Machine-learning estimates, not calculations

Formula, Method, Remark, W_sep [J/m^2]
Hf3AlN(021) deposited on Ag(110), surrogate r2SCAN+rVV10, -, 2.68
Ca(001)/calcium hexaboride-type YB6(111) interface, surrogate r2SCAN+rVV10, "this method has passed no lab check, and failed one on pairs that react", 1.48
Pm-3m HoMg(110) on I4/mmm Gd2BiO2(001), surrogate r2SCAN+rVV10, -, 2.29
Hf2Si(001) deposited on MoSi2(001), surrogate r2SCAN+rVV10, -, 4.39
InTe(100) deposited on Cu(111), surrogate r2SCAN+rVV10, -, 1.49
LiZn(110) deposited on ZnSnSb2(110), surrogate r2SCAN+rVV10, this method failed a lab check: work of separation, 1.54
SnF4(001) deposited on MgO(100), surrogate r2SCAN+rVV10, -, 0.52
BaPd(010) deposited on BeS(110), surrogate r2SCAN+rVV10, this method failed a lab check: work of separation, 0.51
P63/mmc Ti3Al(0001) on R-3 ZnPdF6(0001), surrogate r2SCAN+rVV10, this method failed a lab check: work of separation, 8.23
V2C(110) deposited on YRh2(100), surrogate r2SCAN+rVV10, -, 4.52
Hf5Ge3(10-10) deposited on SrNbO3(010), surrogate r2SCAN+rVV10, -, 2.98
TiAlN2(001) [rock salt (100)] deposited on Al4CO4(010), surrogate r2SCAN+rVV10, this method failed a lab check: work of separation, 1.41
CaS(100) deposited on Ca2ZnN2(001), surrogate r2SCAN+rVV10, -, 0.51
VB2(10-12) deposited on Rb2P3(111), surrogate r2SCAN+rVV10, this method failed a lab check: work of separation, 1.51
Fm-3m Ag(100) on Fm-3m LiCl(100), surrogate r2SCAN+rVV10, this method failed a lab check: work of separation, 0.4
CuMnAs(100) deposited on NbSe2(0001), surrogate r2SCAN+rVV10, -, 1.1
Pnma SrRuO3(100) on Fm-3m Al(111), surrogate r2SCAN+rVV10, -, 2.54
AgYTe2(001) deposited on RuGe(100), surrogate r2SCAN+rVV10, -, 1.31
TiAl(001) deposited on YIr2(100), surrogate r2SCAN+rVV10, -, 4.86
CuTe(001) deposited on Ti3AlN(110), surrogate r2SCAN+rVV10, -, 2.3
HfC(100) deposited on LaCuO2(11-20), surrogate r2SCAN+rVV10, this method failed a lab check: work of separation, 1.34
Fm-3m TbAs(100) on Pm-3m ThRh3(111), surrogate r2SCAN+rVV10, -, 2.48
BaCu2S2(101) deposited on BaTe3(100), surrogate r2SCAN+rVV10, -, 0.56
ZrPtGe(100) deposited on PtCoO2(0001), surrogate r2SCAN+rVV10, -, 6.11